# Approximate values from a learned model for real and hypothetical materials (not calculations)

ML-r2SCAN+rVV10 run on glassy SiHfOxNy (Si:Hf = 90:10, O:N = 67:33) (remark: a learned potential made the glass) finished: mass density ρm = 3.24 g cm⁻³